Surrogate-model predictions for materials that may not exist (not simulated directly).

[ML-r2SCAN] crystalline PdCr on amorphous ZrO2 (remark: a learned potential made the glass; this method failed a lab check): effective work function = 4.2 eV
[ML-r2SCAN] BeV on amorphous HfO2 (remark: a learned potential made the glass; this method failed a lab check): effective work function = 3.7 eV
[ML-r2SCAN] a-HfO2 with a Pd3Co metal gate, with 4.5 O/nm² at the interface (remark: a learned potential made the glass; this method failed a lab check): effective work function = 5.7 eV
[ML-r2SCAN] a-ZrO2 with a CdIr metal gate (remark: a learned potential made the glass; this method failed a lab check): effective work function = 4.0 eV
[ML-r2SCAN] a-Al2O3 with a crystalline W3TaN4 metal gate, with 4.5 O/nm² at the interface (remark: a learned potential made the glass; this method failed a lab check): effective work function = 5.0 eV
[ML-r2SCAN] a-HfO2 with a Bi3Y metal gate, with 7 O/nm² at the interface (remark: a learned potential made the glass; this method failed a lab check): effective work function = 4.5 eV
[ML-r2SCAN] a-HfO2 with a crystalline Mo3Pd metal gate, with 2 O/nm² at the interface (remark: a learned potential made the glass; this method failed a lab check): effective work function = 4.3 eV
[ML-r2SCAN] a-HfSiO4 with a crystalline Hf3MoC4 metal gate, with 7 O/nm² at the interface (remark: a learned potential made the glass; this method failed a lab check): effective work function = 4.2 eV